- a-SiO2/a-HfO2 interface with Tb–Zr oxide interlayer (cation ratio 75:25): ML-r2SCAN (remark: a learned potential made the glass; this method failed a lab check; the HfO2 is largely crystalline) V_t shift -0.33 V
- orthorhombic ScSi(010)/tetragonal CuGaTe2(103) Schottky contact: ML-r²SCAN+rVV10 with HSE06 band edges (remark: this method failed a lab check) n-type barrier height 0.8 eV